# ML estimates for materials that may not exist

With ML-r2SCAN, we obtain for Sr2La2AlIn4Ir3 (R3) an elastic modulus c44 of 23.8 GPa.
With ML-r2SCAN, we obtain for In5As2PS3 (Pmm2) an average sound velocity of 2.10 km/s.
Calculations on Sc6Ru5La (Immm) with ML-r2SCAN yield a reflectivity at the dip of 43.0 %.
With ML-r²SCAN+rVV10, we obtain for ordered Hg0.5Mg0.5S (I-42d) (for T = 300 K) a heat capacity at constant volume (Cv) of 1.56 MJ/(m³ K).
Calculations on PdAgSb2 (P-3m1) with ML-r2SCAN yield a R(633 nm) of 72.3 %.
With ML-r2SCAN, we obtain for ordered Sc2Ga2.5Al0.5 (P4/m) an E of 148 GPa.
Calculations on Gd20In9Ga3Ag6Pt2 (P1) with ML-r2SCAN yield an imaginary part of the interband dielectric function at 1 eV of 33.2.
With ML-r2SCAN, we obtain for Mo6GeGa (I-43d) a solar absorptance at zero transmittance of 38.3 %.
Calculations on YbGdGa4Si4 (I4mm) with ML-r2SCAN yield an elastic modulus c13 of 52 GPa.
Calculations on Y3Rh2In (Cmmm) with ML-r2SCAN yield a total density of states (TDOS) at EF of 0.532 per eV per atom.
With ML-r²SCAN+rVV10, we obtain for the (01-12) surface of CdAl4P4Se (R3m) an estimated Eg,surf of 1.61 eV.
Calculations on NiZnTiO4 (Imma) with ML-r2SCAN yield an effective mass of holes in the c direction of 2.38 m_e.
With ML-r2SCAN, we obtain for BaInZnNbO6 (P1) a lattice contribution to the permittivity ε_latt of 19.5.
With ML-r2SCAN, we obtain for BaAc2Pr3Cu10 (Pmmm) an elastic modulus c66 of 18.3 GPa.
With ML-r2SCAN, we obtain for Sr26In6P2Au5 (C2/m) a Poisson's ratio (μ) of 0.264.
Calculations on Sn2GeS3 (P-3m1) with ML-r²SCAN+rVV10 yield an E_coh with spin-orbit coupling of 3.58 eV per atom.
With ML-r2SCAN, we obtain for ThV53 (Pm-3m) a logarithmic derivative of the magnetic moment with respect to volume of 9.42.
With ML-HSE06, we obtain for Li3CoF6 (R-3) an estimated minimum direct energy gap of 4.93 eV.
Calculations on ZnAl2S2Se2 (P1) with ML-r²SCAN+rVV10 and r²SCAN yield an intensity of the strongest IR band of 541 km/mol.
Calculations on Ni2PtO4 (Pnma) with ML-r²SCAN+U yield a P-wave velocity VP of 5.72 km/s.
With ML-r²SCAN+rVV10, we obtain for Sn2TaSe (P4/mmm) an imaginary part of the interband dielectric function at 1.5 eV of 24.3.
Calculations on Ba2TeSb4S10 (P42/mbc) (for T = 300 K) with ML-r²SCAN+rVV10 yield a lattice thermal conductivity of 0.65 W/m·K.
With ML-r²SCAN+rVV10 and r²SCAN, we obtain for ZnAl2Te2Se2 (P1) a maximum thickness-shear-mode (TSM) coupling coefficient k² of 0.3 %.
With ML-r2SCAN, we obtain for Gd8Ag4Sn3O12 (P-1) an average phonon wavenumber of 231 1/cm.